Estimates for ideal, clean interfaces

film of rhombohedral PdCoO<sub>2</sub>(0001) on cubic LaZn(100) by surrogate r2SCAN+rVV10 => interface separation energy 5.29 J/m²
film of orthorhombic YGe(010) on hexagonal Tc(0001) by surrogate r2SCAN+rVV10 => interface separation energy 3.45 J/m²